Output of a DFT surrogate (not first-principles results):

Cd2PdGa5 (Cmcm) by ML-r²SCAN => formation energy -0.07 eV/atom